Zr3Ir2AuZn3 (P-62m) by ML-r2SCAN → reflectivity at 550 nm 55.7 %